crystal; symmetry; method; remark; highest optical phonon frequency at Γ [cm-1]
KTlSe2; C2/c; ML-r2SCAN meta-GGA; without LO-TO splitting; 201
SrLaGaTiO6; R3; ML-r²SCANh; without LO-TO splitting; 791
Ba2Ca3BiB3O11; Pnna; ML-r2SCAN meta-GGA; without LO-TO splitting; 1317
monoclinic AgGaW2O8; P2/c, no. 13; ML-r2SCAN meta-GGA; without LO-TO splitting; 930
orthorhombic ordered Ba0.5Ca0.5Ge2; Pnma, no. 62; ML-r2SCAN meta-GGA; without LO-TO splitting; 278
monoclinic YGeO3; C2/m, no. 12; ML-r²SCAN+U; without LO-TO splitting; 764
monoclinic BiAu3O6; C2/m, no. 12; ML-r2SCAN meta-GGA; without LO-TO splitting; 673
triclinic STh4O12; P-1, no. 2; ML-r²SCAN+U; without LO-TO splitting; 1055
trigonal ZnSrTeSn6; P-31c, no. 163; ML-r²SCAN+U; without LO-TO splitting; 176
triclinic PdAl2SiSe6; P1, no. 1; ML-r²SCAN+rVV10; without LO-TO splitting; 467
orthorhombic YHf2VO8; I222, no. 23; ML-r2SCAN meta-GGA; without LO-TO splitting; 834
monoclinic Na7Ni11SnO27; P2/c, no. 13; ML-r²SCAN+U; without LO-TO splitting; 717
triclinic Er6CoBr10; P-1, no. 2; ML-r²SCAN+rVV10; without LO-TO splitting; 255
Hg3Bi2S6; R-3m; ML-r²SCAN+rVV10; without LO-TO splitting; 312
monoclinic CdSi2C2N6; P2_1, no. 4; ML-r2SCAN meta-GGA; without LO-TO splitting; 2159
SrVSi2O6; C2/c; ML-r²SCAN+U; without LO-TO splitting; 1045